Estimated by a model fitted to DFT

{"formula": "PtCoO₂(01-12) deposited on KErS₂(10-14)", "xc": "surrogate r²SCAN+rVV10", "remark": "this method failed a lab check: work of separation", "interface separation energy [J/m^2]": 0.9}
{"formula": "Ru₂B₃(10-10) deposited on CdGeAs₂(101)", "xc": "surrogate r²SCAN+rVV10", "remark": "this method failed a lab check: work of separation", "interface separation energy [J/m^2]": 1.8}
{"formula": "Au(111) in contact with MgSiN₂(100) (β-NaFeO2 structure)", "xc": "surrogate r²SCAN+rVV10", "remark": "this method failed its lab check", "work of interfacial separation per unit area [J/m^2]": 1.4}
{"formula": "C2/m TaSb2(10-1) on P-3m1 SrMg2Bi2(10-11)", "xc": "surrogate r²SCAN+rVV10", "remark": "this method failed a lab check: work of separation", "interface separation energy [J/m^2]": 0.6}
{"formula": "ScRh₃(111) deposited on Ac(100)", "xc": "surrogate r²SCAN+rVV10", "interface separation energy [J/m^2]": 3.1}
{"formula": "VTc(110) deposited on rhombohedral CuAlO₂(01-12)", "xc": "surrogate r²SCAN+rVV10", "remark": "this method failed a lab check: work of separation", "interface separation energy [J/m^2]": 1.8}
{"formula": "TaMoN(001) deposited on AgInS₂(101)", "xc": "surrogate r²SCAN+rVV10", "remark": "this method failed a lab check: work of separation", "interface separation energy [J/m^2]": 1.2}
{"formula": "Y(0001) in contact with AlN(11−20) (wurtzite structure)", "xc": "surrogate r²SCAN+rVV10", "remark": "this method failed its lab check", "work of interfacial separation per unit area [J/m^2]": 2.4}
{"formula": "PtTe(0001) deposited on W₅Si₃(100)", "xc": "surrogate r²SCAN+rVV10", "interface separation energy [J/m^2]": 1.4}
{"formula": "Pt₂Si₃(0001) deposited on Zr₂InN(0001)", "xc": "surrogate r²SCAN+rVV10", "interface separation energy [J/m^2]": 4.1}
{"formula": "Mo(110) deposited on BaZrN₂(001)", "xc": "surrogate r²SCAN+rVV10", "remark": "this method failed a lab check: work of separation", "interface separation energy [J/m^2]": 0.9}
{"formula": "Pm-3m ThRh3(100) on Im-3m Na(100)", "xc": "surrogate r²SCAN+rVV10", "interface separation energy [J/m^2]": 1.9}
{"formula": "RuAl(110) in contact with PdCoO₂(01−12) (delafossite structure)", "xc": "surrogate r²SCAN+rVV10", "remark": "this method has passed no lab check, and failed one on pairs that react", "work of interfacial separation per unit area [J/m^2]": 2.8}
{"formula": "K₂Se₃(010) deposited on SrO₂(001)", "xc": "surrogate r²SCAN+rVV10", "interface separation energy [J/m^2]": 0.4}
{"formula": "Ru(0001) deposited on Co₂AlSi₂(11-20)", "xc": "surrogate r²SCAN+rVV10", "interface separation energy [J/m^2]": 4.3}
{"formula": "RuAs₂(101) deposited on ZnIn₂Te₄(001)", "xc": "surrogate r²SCAN+rVV10", "interface separation energy [J/m^2]": 1.3}
{"formula": "Ta₅Si₃(101) deposited on tetragonal MoO₂(101)", "xc": "surrogate r²SCAN+rVV10", "interface separation energy [J/m^2]": 3.6}
{"formula": "TaGe₂(0001) deposited on As₂Se₃(010)", "xc": "surrogate r²SCAN+rVV10", "remark": "this method failed a lab check: work of separation", "interface separation energy [J/m^2]": 1}
{"formula": "NiB(010) deposited on LuPO₄(110)", "xc": "surrogate r²SCAN+rVV10", "remark": "this method failed a lab check: work of separation", "interface separation energy [J/m^2]": 0.5}
{"formula": "RbSmO₂(0001) deposited on KAuO₂(011)", "xc": "surrogate r²SCAN+rVV10", "interface separation energy [J/m^2]": 0.4}
{"formula": "Pna21 BiInO3(100) on P-43m Cu3TaSe4(110)", "xc": "surrogate r²SCAN+rVV10", "interface separation energy [J/m^2]": 0.9}
{"formula": "perovskite CaSnO₃(100) deposited on Co₃O₄(110)", "xc": "surrogate r²SCAN+rVV10", "interface separation energy [J/m^2]": 2.7}
{"formula": "Nb₅B₆(010) deposited on Mo(111)", "xc": "surrogate r²SCAN+rVV10", "interface separation energy [J/m^2]": 4.8}
{"formula": "Ta₆S(001) deposited on IrO₂(100)", "xc": "surrogate r²SCAN+rVV10", "interface separation energy [J/m^2]": 6}